At the ML-r2SCAN+rVV10 with HSE06 band edges level, F-43m GaN(100) on P212121 BeO2H2(011) shows a valence band offset ΔE_v (positive if lower in BeO2H2) of 2.39 eV.
At the ML-r2SCAN+rVV10 with HSE06 band edges level, a rhombohedral RbErO2(0001)/anosovite-type Ta3N5(001) stack (remark: 4f levels left out) shows a valence band offset ΔE_v (positive if lower in Ta3N5) of 1.46 eV.
According to ML-r2SCAN+rVV10 with HSE06 band edges, a cubic ZrOS(110)/orthorhombic SrZrO3(001) stack has a valence band offset ΔE_v (positive if lower in SrZrO3) of 1.64 eV.
According to ML-r2SCAN+rVV10 with HSE06 band edges, a tetragonal Li2CN2(101)/cubic GaSb(110) stack has a valence band offset ΔE_v (positive if lower in GaSb) of -1.89 eV.
At the ML-r2SCAN+rVV10 with HSE06 band edges level, Fm-3m SrF2(110) on P-3m1 Hf2N2S(01-11) shows a valence band offset ΔE_v (positive if lower in Hf2N2S) of -5.47 eV.
At the ML-r2SCAN+rVV10 with HSE06 band edges level, a rhombohedral AlF3(01-12)/rhombohedral MoS2(0001) stack shows a valence band offset ΔE_v (positive if lower in MoS2) of -7.11 eV.
At the ML-r2SCAN+rVV10 with HSE06 band edges level, a rhombohedral NiTiO3(0001)/tetragonal TeO2(110) stack shows a valence band offset ΔE_v (positive if lower in TeO2) of 0.06 eV.
According to ML-r2SCAN+rVV10 with HSE06 band edges, Pca21 PtGeSe(010) on Fd-3m Si(100) has a valence band offset ΔE_v (positive if lower in Si) of -0.22 eV.
At the ML-r2SCAN+rVV10 with HSE06 band edges level, an orthorhombic Ba2In2O5(100)/SiC(100) (F-43m) stack shows a valence band offset ΔE_v (positive if lower in SiC) of -0.06 eV.
According to ML-r2SCAN+rVV10 with HSE06 band edges, a cubic ZnSe(110)/cubic BAs(110) stack, coincidence cell 3 has a valence band offset ΔE_v (positive if lower in BAs) of -1.28 eV.
According to ML-r2SCAN+rVV10 with HSE06 band edges, a B1 KF(100)/rhombohedral CrCl3(0001) stack has a valence band offset ΔE_v (positive if lower in CrCl3) of 0.50 eV.
At the ML-r2SCAN+rVV10 with HSE06 band edges level, a hexagonal GaS(0001)/orthorhombic SrCaSn(001) stack shows a valence band offset ΔE_v (positive if lower in SrCaSn) of -2.12 eV.
According to ML-r2SCAN+rVV10 with HSE06 band edges, a M-GdNbO4(22-1)/hexagonal MoTe2(0001) stack (remark: 4f levels left out) has a valence band offset ΔE_v (positive if lower in MoTe2) of -2.71 eV.
At the ML-r2SCAN+rVV10 with HSE06 band edges level, an orthorhombic OsP2(101)/hexagonal MoS2(0001) stack shows a valence band offset ΔE_v (positive if lower in MoS2) of 0.19 eV.
At the ML-r2SCAN+rVV10 with HSE06 band edges level, an orthorhombic Sb2S3(101)/cubic HfO2(110) stack shows a valence band offset ΔE_v (positive if lower in HfO2) of 1.78 eV.
According to ML-r2SCAN+rVV10 with HSE06 band edges, a SiO2(100) (I-42d)/rhombohedral BaGeF6(11-20) stack has a valence band offset ΔE_v (positive if lower in BaGeF6) of 1.23 eV.